# Surrogate-model predictions

## Hf2GaPbSe2S3 in P-3m1
ML-r2SCAN+rVV10 results
total density of states (TDOS) at E_F: 0.239 per eV per atom

## CuFePO4 in Cmcm
ML-DFT-HSE06 results
optical refractive index: 1.86

## Ge2In3RhSc3 in #189
ML-DFT-r2SCAN results
resistivity × MFP along the best axis: 25.0 ×10⁻¹⁶ Ω m²

## Ba3Sr4LuO4 in Pmm2
ML-r2SCAN+rVV10 results
vibrational free energy F_vib at T = 50 K: 28.5 meV atom⁻¹

## Ce2EuS2F4 in I4/mmm
ML-DFT-r2SCAN results
total density of states (TDOS) at E_F: 0.89 per eV per atom

## AgGaMg2 in #129
ML-DFT-r2SCAN results
absorptive part of the interband relative permittivity at 0.75 eV: 60

## LaCo2Zn3 in Cmcm
ML-DFT-r2SCAN results
electronic density of states at the Fermi level N(E_F): 0.495 per eV per atom

## In2STe3Tl2 in #5
ML-r2SCAN+rVV10 and r2SCAN results
polaron mass for holes: 0.54 m₀